ML-r2SCAN meta-GGA gives K2CeUN4 [P2/m] a total infrared intensity of 10564 km/mol.
ML-r²SCAN and HSE06 gives TmDyO3 [Pnma] a total infrared intensity of 4067 km/mol.
ML-r2SCAN meta-GGA gives RbNaP2O6 [C2/c] a total infrared intensity of 5358 km/mol.
ML-r²SCAN+U and HSE06 gives CdNi2(AsO4)2 [P2/c] a total infrared intensity of 7022 km/mol.
ML-r2SCAN meta-GGA gives CsGaTe2 [I-42d] a total infrared intensity of 442 km/mol.
ML-r²SCAN and HSE06 predicts that Cu2Pt3O8 [C2/m] has a total infrared intensity of 5394 km/mol.
ML-r2SCAN meta-GGA predicts that PdSeO3 [P21/m] has a total infrared intensity of 2240 km/mol.
ML-r2SCAN meta-GGA gives BaPt2Se3 [P41212] a total infrared intensity of 482 km/mol.
ML-r²SCAN+rVV10 and HSE06 gives YLi10O2N8H8 [P-1] a total infrared intensity of 10941 km/mol.
ML-r²SCAN+U and HSE06 gives NiTeO4 [P2/m] a total infrared intensity of 3700 km/mol.
ML-r²SCAN+rVV10 and r²SCAN gives InSn2Br5 [I4/mcm] a total infrared intensity of 1738 km/mol.
ML-r2SCAN meta-GGA gives CaGe(MnO3)2 [R-3] a total infrared intensity of 7546 km/mol.
ML-r2SCAN meta-GGA gives K7Ta(SO4)6 [R-3] a total infrared intensity of 21051 km/mol.
ML-r2SCAN meta-GGA predicts that Ca2Zn4Cu3NiO10 [Cmmm] has a total infrared intensity of 10490 km/mol.
ML-r²SCAN+rVV10 and HSE06 predicts that PbOF2 [Immm] has a total infrared intensity of 1508 km/mol.
ML-r²SCAN and HSE06 predicts that RbLaMgWO6 [P21] has a total infrared intensity of 9282 km/mol.
ML-r2SCAN meta-GGA gives Sc5Tl3CuGeSe12 [P-43m] a total infrared intensity of 6891 km/mol.
ML-r2SCAN meta-GGA gives Sr2As7Br [P213] a total infrared intensity of 1139 km/mol.
ML-r2SCAN meta-GGA predicts that Pb2MoTeO8 [P21/c] has a total infrared intensity of 12235 km/mol.
ML-r²SCAN+rVV10 and r²SCAN gives MgHgSn2As4 [I-4] a total infrared intensity of 1751 km/mol.
ML-r2SCAN meta-GGA predicts that AlGeP [R3m] has a total infrared intensity of 929 km/mol.
ML-r²SCAN+rVV10 and r²SCAN gives Hg2Mo2As3PSe4 [Pm] a total infrared intensity of 1058 km/mol.
ML-r2SCAN meta-GGA gives Ca2TlH3I2 [C2/m] a total infrared intensity of 7051 km/mol.
ML-r2SCAN meta-GGA gives Sr2YF7 [R-3] a total infrared intensity of 2534 km/mol.
ML-r2SCAN meta-GGA predicts that TlTa(SnO4)2 [C2/m] has a total infrared intensity of 13487 km/mol.
ML-r²SCAN+rVV10 and r²SCAN gives Mg2B2S5 [Pnn2] a total infrared intensity of 4647 km/mol.
ML-r2SCAN meta-GGA gives BaGdAgO3 [P21/m] a total infrared intensity of 3761 km/mol.
ML-r2SCAN meta-GGA predicts that Tl(SeO3)F [P21/m] has a total infrared intensity of 2424 km/mol.
ML-r²SCAN+rVV10 and r²SCAN predicts that Zn3Al2Te6 [C2] has a total infrared intensity of 2174 km/mol.
ML-r²SCAN+rVV10 and r²SCAN predicts that Ba3Hf3Se5S10 [P-6m2] has a total infrared intensity of 4474 km/mol.
ML-r²SCAN+rVV10 and r²SCAN gives KSn2Br5 [I4/mcm] a total infrared intensity of 1335 km/mol.
ML-r²SCAN and HSE06 gives Pr2Sn2O7 [Fd-3m] a total infrared intensity of 8671 km/mol.